A fitted model's guesses.

Crystal  Functional  Remark  Result
interface of Al₀.₃₇₅Ga₀.₆₂₅As₀.₃₇₅Sb₀.₆₂₅ with In₀.₄₃₇₅Al₀.₅₆₂₅As on a (001) InP substrate  ML-HSE06 + SOC  this method failed a lab check  Ec(In₀.₄₃₇₅Al₀.₅₆₂₅As) - Ec(Al₀.₃₇₅Ga₀.₆₂₅As₀.₃₇₅Sb₀.₆₂₅) -0.32 eV
Al0.125Ga0.875As/AlAs on InP(001)  ML-HSE06 + SOC  this method failed a lab check  Ec(AlAs) - Ec(Al₀.₁₂₅Ga₀.₈₇₅As) 0.28 eV
In0.4375Al0.5625As/In0.6875Al0.3125As0.5P0.5 on In0.625Al0.375As(001)  ML-HSE06 + SOC  this method failed a lab check  Ec(In₀.₆₈₇₅Al₀.₃₁₂₅As₀.₅P₀.₅) - Ec(In₀.₄₃₇₅Al₀.₅₆₂₅As) -0.11 eV
Mg0.0625Cd0.0625Zn0.875O/Al0.8125Ga0.1875N on GaN(0001)  ML-HSE06 + SOC  this method failed a lab check  Ec(Al₀.₈₁₂₅Ga₀.₁₈₇₅N) - Ec(Mg₀.₀₆₂₅Cd₀.₀₆₂₅Zn₀.₈₇₅O) 1.47 eV
In0.6875Ga0.3125As/In0.75Ga0.25As0.25P0.75 on In0.6875Ga0.3125As(001)  ML-HSE06 + SOC  this method failed a lab check  Ec(In₀.₇₅Ga₀.₂₅As₀.₂₅P₀.₇₅) - Ec(In₀.₆₈₇₅Ga₀.₃₁₂₅As) 0.35 eV
GaSb/Al0.875Ga0.125Sb on InAs(001)  ML-HSE06 + SOC  this method failed a lab check  Ec(Al₀.₈₇₅Ga₀.₁₂₅Sb) - Ec(GaSb) 0.36 eV
interface of In₀.₂₅Al₀.₇₅As₀.₁₂₅P₀.₈₇₅ with Al₀.₆₂₅Ga₀.₃₇₅As on a (001) GaAs substrate  ML-HSE06 + SOC  this method failed a lab check  Ec(Al₀.₆₂₅Ga₀.₃₇₅As) - Ec(In₀.₂₅Al₀.₇₅As₀.₁₂₅P₀.₈₇₅) 0.36 eV
Al0.625In0.375P/Al0.5Ga0.5As0.875Sb0.125 on InP(001)  ML-HSE06 + SOC  this method failed a lab check  Ec(Al₀.₅Ga₀.₅As₀.₈₇₅Sb₀.₁₂₅) - Ec(Al₀.₆₂₅In₀.₃₇₅P) 0.20 eV
Al0.5625Ga0.4375As0.1875P0.8125/Si0.59375Ge0.40625 on Al0.75Ga0.25As(001)  ML-HSE06 + SOC  this method failed a lab check  Ec(Si₀.₅₉₃₇₅Ge₀.₄₀₆₂₅) - Ec(Al₀.₅₆₂₅Ga₀.₄₃₇₅As₀.₁₈₇₅P₀.₈₁₂₅) -0.18 eV
interface of Zn₀.₅₆₂₅Mg₀.₄₃₇₅Se₀.₉₃₇₅Te₀.₀₆₂₅ with Si₀.₀₉₃₇₅Ge₀.₉₀₆₂₅ on a (110) GaAs substrate  ML-HSE06 + SOC  this method failed a lab check  Ec(Si₀.₀₉₃₇₅Ge₀.₉₀₆₂₅) - Ec(Zn₀.₅₆₂₅Mg₀.₄₃₇₅Se₀.₉₃₇₅Te₀.₀₆₂₅) -0.19 eV
Al0.6875Ga0.3125As/In0.3125Ga0.6875P on Ge(110)  ML-HSE06 + SOC  this method failed a lab check  Ec(In₀.₃₁₂₅Ga₀.₆₈₇₅P) - Ec(Al₀.₆₈₇₅Ga₀.₃₁₂₅As) -0.05 eV
In0.0625Al0.9375As0.4375P0.5625/In0.375Al0.625As on GaAs(001)  ML-HSE06 + SOC  this method failed a lab check  Ec(In₀.₃₇₅Al₀.₆₂₅As) - Ec(In₀.₀₆₂₅Al₀.₉₃₇₅As₀.₄₃₇₅P₀.₅₆₂₅) 0.31 eV
interface of Zn₀.₅Cd₀.₅Se with In₀.₉₃₇₅Al₀.₀₆₂₅N₀.₂₅Sb₀.₇₅ on a (001) GaAs substrate  ML-HSE06 + SOC  this method failed a lab check  Ec(In₀.₉₃₇₅Al₀.₀₆₂₅N₀.₂₅Sb₀.₇₅) - Ec(Zn₀.₅Cd₀.₅Se) -0.15 eV
interface of CdTe with Zn₀.₃₇₅Cd₀.₆₂₅Te on a (001) CdSe₀.₂₅Te₀.₇₅ substrate  ML-HSE06 + SOC  this method failed a lab check  Ec(Zn₀.₃₇₅Cd₀.₆₂₅Te) - Ec(CdTe) 0.14 eV
interface of GaAs with In₀.₆₈₇₅Al₀.₃₁₂₅P on a (001) GaAs₀.₇₅Sb₀.₂₅ substrate  ML-HSE06 + SOC  this method failed a lab check  Ec(In₀.₆₈₇₅Al₀.₃₁₂₅P) - Ec(GaAs) 0.41 eV
interface of In₀.₁₂₅Al₀.₈₇₅As₀.₀₆₂₅Sb₀.₉₃₇₅ with Hg₀.₀₆₂₅Mg₀.₉₃₇₅S₀.₅₆₂₅Te₀.₄₃₇₅ on a (001) GaSb substrate  ML-HSE06 + SOC  this method failed a lab check  Ec(Hg₀.₀₆₂₅Mg₀.₉₃₇₅S₀.₅₆₂₅Te₀.₄₃₇₅) - Ec(In₀.₁₂₅Al₀.₈₇₅As₀.₀₆₂₅Sb₀.₉₃₇₅) -0.30 eV
interface of Zn₀.₂₅Cd₀.₇₅Se with ZnSe₀.₁₈₇₅Te₀.₈₁₂₅ on a (001) ZnTe substrate  ML-HSE06 + SOC  this method failed a lab check  Ec(ZnSe₀.₁₈₇₅Te₀.₈₁₂₅) - Ec(Zn₀.₂₅Cd₀.₇₅Se) 1.01 eV
interface of InP with In₀.₁₂₅Al₀.₃₇₅Ga₀.₅P on a (001) GaAs substrate  ML-HSE06 + SOC  this method failed a lab check  Ec(In₀.₁₂₅Al₀.₃₇₅Ga₀.₅P) - Ec(InP) 0.21 eV
GaAs0.125Sb0.875/Zn0.125Mg0.875Se on InP(110)  ML-HSE06 + SOC  this method failed a lab check  Ec(Zn₀.₁₂₅Mg₀.₈₇₅Se) - Ec(GaAs₀.₁₂₅Sb₀.₈₇₅) 0.13 eV
In0.25Al0.75Sb/In0.8125Al0.1875As on InP(001)  ML-HSE06 + SOC  this method failed a lab check  Ec(In₀.₈₁₂₅Al₀.₁₈₇₅As) - Ec(In₀.₂₅Al₀.₇₅Sb) -0.75 eV
interface of InP with Ge on a (001) InP substrate  ML-HSE06 + SOC  this method failed a lab check  Ec(Ge) - Ec(InP) -0.20 eV
Si0.09375Ge0.90625/Si0.3125Ge0.6875 on Si0.9375Ge0.0625(001)  ML-HSE06 + SOC  this method failed a lab check  Ec(Si₀.₃₁₂₅Ge₀.₆₈₇₅) - Ec(Si₀.₀₉₃₇₅Ge₀.₉₀₆₂₅) -0.10 eV
AlAs0.0625P0.9375/In0.75Ga0.25P on In0.125Ga0.875As(001)  ML-HSE06 + SOC  this method failed a lab check  Ec(In₀.₇₅Ga₀.₂₅P) - Ec(AlAs₀.₀₆₂₅P₀.₉₃₇₅) 0.19 eV
In0.625Ga0.375P/Si on Ge(110)  ML-HSE06 + SOC  this method failed a lab check  Ec(Si) - Ec(In₀.₆₂₅Ga₀.₃₇₅P) -0.44 eV